Learned estimates of DFT results for possibly hypothetical materials

[ML-DFT-r2SCAN] a-W₃₂Te₂₇S₄₁ (at.%) (remark: a learned potential made the glass): low-frequency dielectric constant = 15.3
[ML-DFT-r2SCAN] a-(In₂O₃)₀.₅₂₉(HfO₂)₀.₃₄₇(B₂O₃)₀.₁₂₄ (remark: a learned potential made the glass): low-frequency dielectric constant = 15.6
[ML-DFT-r2SCAN] a-Mg₃₆Ge₂₅P₃₉ (at.%) (remark: a learned potential made the glass): low-frequency dielectric constant = 14.5
[ML-DFT-r2SCAN] a-Hf₀.₄₂P₀.₃₅Al₀.₂₃O₁.₂₀₈N₀.₅₆₈ (remark: a learned potential made the glass): low-frequency dielectric constant = 12.2